Estimated by a model fitted to DFT

| formula | theory | remark | work of separation [J/m²] |
|---|---|---|---|
| CuSe2(101) [Pnnm] on PdSi(101) [Pnma] | ML-predicted r²SCAN+rVV10 | - | 1.23 |
| P-3m1 Ti2O(0001) on P-62m Pt2Ge(11-21) | ML-predicted r²SCAN+rVV10 | - | 5.17 |
| P63/mmc Ti(0001) on F-43m DyNiSb(110) | ML-predicted r²SCAN+rVV10 | this method failed a lab check: work of separation | 3.08 |
| P6/mmm SrPd5(10-10) on P63/mmc V2AlC(0001) | ML-predicted r²SCAN+rVV10 | - | 4.56 |
| LaMg(111) [Pm-3m] on MgI2(0001) [P-3m1] | ML-predicted r²SCAN+rVV10 | this method failed a lab check: work of separation | 0.38 |
| K2PdCl4(100) [P4/mmm] on BaS3(101) [P-421m] | ML-predicted r²SCAN+rVV10 | - | 0.46 |
| Cmcm Hf3AlN(010) on P63/mmc TiSe(10-10) | ML-predicted r²SCAN+rVV10 | - | 2.36 |
| Tl(10-11) [P63/mmc] on Nb2Se3(10-1) [P21/m] | ML-predicted r²SCAN+rVV10 | - | 0.65 |